1. Hf₂Zr₃Zn₆Pd (#194): ML-r2SCAN plasma frequency ωp 2.61 eV
2. Ba₇Ge₆ (#62): ML-r2SCAN ħω_p (r²SCAN) 0.86 eV
3. Pd7Ga (I4/mmm): ML-r2SCAN plasma frequency ωp 4.57 eV
4. Pd₅Au₆ (#71): ML-r2SCAN plasma frequency ωp 5.37 eV